# Approximate values from a learned model

We ran ML-r2SCAN with HSE06 band edges on substitutional aluminum on the silicon site in Cu<sub>2</sub>CdSiSe<sub>2</sub>S<sub>2</sub> [C2, no. 5] (in the growth that favours it most) (remark: further charges may be stable) and found that its E<sub>form</sub> (E<sub>F</sub> at midgap) is 0.4 eV.
When BaAuPuTe<sub>3</sub> [Cmcm, no. 63] is calculated with ML-r2SCAN+rVV10, the m<sub>e</sub>* is 7 m0.
We ran ML-HSE06 hybrid DFT on amorphous gallium-germanium-tellurium-selenium (22 at.% Ga, 17 at.% Ge, 31 at.% Te and 30 at.% Se) (remark: a learned potential made the glass) and found that its estimated energy gap excluding band tails is 1.8 eV.
We ran ML-r2SCAN meta-GGA on amorphous Al-Ta-Ti-Si-O (cation ratio Al:Ta:Ti:Si = 59:14:14:13) (remark: a learned potential made the glass) and found that its ε<sub>s</sub> is 11.
We ran ML-r2SCAN+rVV10 on a film of Re(0001) on Co-terminated CoSi(111) (FeSi structure) (remark: this method failed a lab check) and found that its work of separation is 4.3 J/m².
We ran ML-r2SCAN, from the Fermi surface on Gd9Sc2InFeCo [P63/mmc] and found that its average plasma frequency ω<sub>p</sub> is 1.6 eV.
When In<sub>2</sub>SnO<sub>5</sub> [Pbcn, no. 60] is calculated with ML-r2SCAN+rVV10, the enthalpy of formation is -1.8 eV per atom.
When a film of Pb(111) on LiNbO<sub>3</sub>(11−20) (lithium niobate structure) is calculated with ML-r2SCAN+rVV10 (remark: this method failed a lab check), the work of separation is 0.4 J/m².
When La5Sc7AlGa7Pt4 [C2/m] is calculated with ML-r2SCAN meta-GGA, the K<sub>0</sub> is 78 GPa.
When La8HfZr16Ge12Au3 [P-4m2] is calculated with ML-r2SCAN meta-GGA, the estimated energy gap is 0.0 eV.
When Ba<sub>2</sub>CeThN<sub>4</sub> [P2/m, no. 10] is calculated with ML-r2SCAN meta-GGA, the m<sub>e</sub>* is 0.7 m0.
We ran ML-r2SCAN with HSE06's shift on amorphous Si-B-Zn-Zr-O (cation ratio Si:B:Zn:Zr = 63:18:12:7) (remark: a learned potential made the glass; this method failed a lab check) and found that its estimated Tauc gap is 6.0 eV.